Estimated by a model fitted to DFT

[ML-r2SCAN+rVV10] Zr5Ge3 (10-10)/YNiBi (110) interface (remark: this method failed a lab check: work of separation): work of separation (WoS) = 2.59 J m-2
[ML-r2SCAN+rVV10] YSb (100)/LaRu2 (100) interface: work of separation (WoS) = 1.89 J m-2
[ML-r2SCAN+rVV10] NbAs2 (001)/WTe2 (001) interface: work of separation (WoS) = 1.09 J m-2
[ML-r2SCAN+rVV10] Ta2C (01-11)/SrAgP (10-10) interface (remark: this method failed a lab check: work of separation): work of separation (WoS) = 1.09 J m-2